Machine-learning estimates, not calculations

Crystal  Space group  Case  Method  Result
zinc-blende GaAs  -  Mo_Ga-Li_i pair  surrogate HSE06  reaction energy gain for Mo_Ga(-1) + Li_i(+1) → Mo_Ga–Li_i(0) 0.57 eV
zinc-blende BAs  -  nearest-neighbour pair of an empty B lattice site and the N_As substitutional defect  ML-HSE06  defect-pair binding energy for N_As(0) + v_B(-1) → N_As–v_B(-1) 1.11 eV
alpha-quartz GeO2  P3121  complex of substitutional Mg on the Ge site and a single S atom replacing O at nearest-neighbour separation  ML-HSE06  pair binding energy for a Fermi level at mid-gap 2.45 eV
HfZrO4  Pc  Ga on Zr's site next to La on Hf's site, an ordered alloy  ML-predicted HSE06  binding energy of the +2 complex 1.11 eV
zinc-blende GaSb  -  nearest-neighbor pair of Si in place of one Sb atom and C replacing a Ga atom  ML-HSE06  binding energy for all-neutral constituents 1.04 eV
diamond  -  single Pt atom replacing C in the first coordination shell of B on the C sublattice  ML-HSE06  binding energy (attraction positive) for B_C(-1) + Pt_C(-2) → B_C–Pt_C(-3) -1.55 eV
Si-I  -  Ag_Si-Au_Si complex  estimated HSE06  energy lowering upon pairing, Ag_Si(0) + Au_Si(+1) → Ag_Si–Au_Si(+1) 1.63 eV
β-Si3N4  -  substitutional Li on the Si site in the first coordination shell of Be at a site normally held by Si  ML-HSE06  energy lowering upon pairing, Be_Si(-1) + Li_Si(0) → Be_Si–Li_Si(-1) 1.06 eV
HfSiO4  I41/amd  B_Si-Zr_Si pair  estimated HSE06  binding energy of the -1 complex 0.26 eV
cubic Sc2O3  Ia-3  nearest-neighbor pair of lithium in place of one scandium atom and arsenic replacing an oxygen atom  ML-HSE06  binding energy (positive if they attract) (As_O(-1) + Li_Sc(-2) → As_O–Li_Sc(-3)) -0.14 eV
theta-Al2O3  -  Ga on Al's site next to interstitial K  ML-predicted HSE06  binding energy (positive if they attract) (Fermi level at mid-gap) 0.06 eV
monoclinic HfO2  -  interstitial N next to interstitial Ni  surrogate HSE06  binding energy (positive if they attract) (N_i(+2) + Ni_i(+3) → N_i–Ni_i(+5)) -1.01 eV
crystalline InGaZnO4, with Ga and Zn ordered in rows  -  nearest-neighbour pair of a single In vacancy and the In vacancy  ML-HSE06  binding energy (positive if they attract) (Fermi level at mid-gap) 0.9 eV
monoclinic Ga2O3  -  complex of Cl replacing an O atom and interstitial Cr  estimated HSE06  binding energy (attraction positive) for Cl_O(+1) + Cr_i(0) → Cl_O–Cr_i(+1) 0.03 eV
4H-SiC  -  Mn_i defect in the first coordination shell of the Ga_Si substitutional defect  ML-predicted HSE06  binding energy at E_F = mid-gap 0.95 eV
cubic BN  -  carbon on the nitrogen site paired with zirconium substituting for boron  surrogate HSE06  energy released by the reaction C_N(0) + Zr_B(+1) → C_N–Zr_B(+1) 0.33 eV
α-quartz SiO2  -  single Zn atom replacing Si adjacent to Re on the Si sublattice  ML-estimated HSE06  binding energy at E_F = mid-gap 2.29 eV
wurtzite GaN  P63mc  Nb_Ga-O_N complex  ML-HSE06  binding energy of the +3 complex -1.28 eV
orthorhombic Si2N2O  -  substitutional Y on the Si site and Nb substituting for Si on neighbouring sites  ML-estimated HSE06  fixed-charge binding energy (q = -2) -0.33 eV
zinc-blende ZnS  -  Ga on the Zn sublattice adjacent to one Cl atom in place of a host S atom  ML-HSE06  energy lowering upon pairing, Cl_S(+1) + Ga_Zn(-1) → Cl_S–Ga_Zn(0) 1.02 eV
zinc-blende CdTe  -  first-neighbour pair formed by one La atom in place of a host Cd atom and one H atom in an interstitial position  ML-predicted HSE06  complex binding energy, La_Cd(+1) + H_i(-1) → La_Cd–H_i(0) 0.64 eV
bixbyite In2O3  -  Be on In's site next to C on In's site  surrogate HSE06  equilibrium binding energy at the host's own trapped hole's level 0.83 eV
monoclinic ZrO2  -  Mg on Zr's site next to interstitial Na  ML-estimated HSE06  Fermi-level-dependent binding energy at the conduction band's bottom 0.91 eV
bixbyite Y2O3  -  Ba at an Y site paired with Mg on the Y site  ML-estimated HSE06  reaction energy gain for Ba_Y(-1) + Mg_Y(0) → Ba_Y–Mg_Y(-1) 0.62 eV